Estimates, from a fitted model

# ML-estimated refractive index; ML-estimated band gap [electronvolts]; ML-estimated formation enthalpy [eV per atom]; ML-estimated static relative permittivity; ML-estimated Debye temperature θ_D [kelvin]
PbBe<sub>3</sub>S<sub>4</sub>: 2.71 2.40 -0.96 18.0 330
Al1.7Ga0.3O3: 1.78 7.98 -3.30 10.4 900
ZnNb<sub>2</sub>CaSrO<sub>8</sub>: 2.06 3.87 -2.95 26.6 430
PdBe<sub>2</sub>O<sub>4</sub>: 2.29 2.17 -2.00 8.4 670
Na2Mg2Cr3O12: 1.90 2.41 -2.12 7.1 440
RbInSiO4: 1.67 4.55 -2.51 7.8 360
Ca<sub>2</sub>Si<sub>0.9</sub>Ge<sub>0.1</sub>O<sub>4</sub>: 1.70 6.37 -3.38 9.2 580
W<sub>3</sub>Cd<sub>2</sub>Rb<sub>2</sub>O<sub>12</sub>: 1.80 4.12 -2.10 8.3 240
GaC<sub>2</sub>: 1.92 2.10 0.35 10.3 390
Bi<sub>3</sub>TlCl<sub>12</sub>: 2.06 2.59 -0.93 12.3 140
Na2Zn2(SO4)3: 1.60 6.36 -1.81 7.4 420
Ta<sub>2</sub>Ba<sub>2</sub>O<sub>7</sub>: 2.07 4.04 -3.31 39.6 350
Ca<sub>5</sub>MgSi<sub>9</sub>Cd<sub>9</sub>O<sub>33</sub>: 1.76 4.82 -2.69 9.7 440
TiMn<sub>3</sub>O<sub>4</sub>F<sub>2</sub>: 2.01 2.90 -2.67 19.7 450
Ag<sub>4</sub>Ge<sub>5</sub>O<sub>12</sub> (No. 2): 1.94 2.86 -1.41 9.2 310
SrY2GeO6: 1.89 5.26 -3.30 13.3 480
C<sub>6</sub>BrCl<sub>4</sub>: 1.85 3.18 0.01 3.72 180
Ni<sub>2</sub>CoO<sub>3</sub>: 2.33 3.38 -1.29 12.3 550
Ba<sub>2</sub>CuP<sub>2</sub>H<sub>4</sub>O<sub>10</sub>: 1.66 3.31 -2.20 8.2 350
Gd<sub>2</sub>BaO<sub>4</sub>: 2.03 4.92 -3.56 20.8 350
PbCoS<sub>2</sub>O<sub>8</sub>: 1.79 3.91 -1.55 11.2 360
K2Ca2Se3O12: 1.58 4.80 -1.80 7.3 320
Ca<sub>3</sub>Bi<sub>4</sub>O<sub>6</sub>F<sub>6</sub>: 1.93 3.83 -2.61 21.3 290
rubidium hexafluorotitanate: 1.46 5.92 -3.44 6.8 250
LuLiO<sub>2</sub>: 1.85 6.21 -3.23 12.8 410
Mg<sub>0.95</sub>Zn<sub>0.05</sub>O: 1.76 7.34 -3.07 10.4 900
Li<sub>2</sub>BH<sub>4</sub>ClO<sub>4</sub>: 1.52 6.86 -1.77 5.2 470
NiAlBr<sub>5</sub>: 1.91 2.92 -1.05 4.91 150
K2ZnO2 (#14): 1.70 3.60 -1.61 8.9 310
Ce<sub>0.3</sub>Bi<sub>0.7</sub>Te<sub>1.95</sub>: 5.02 0.14 -0.55 48.2 160
Cd<sub>2</sub>Li<sub>3</sub>Rb<sub>8</sub>Br<sub>12</sub>Cl<sub>3</sub>: 1.65 4.93 -1.87 6.4 150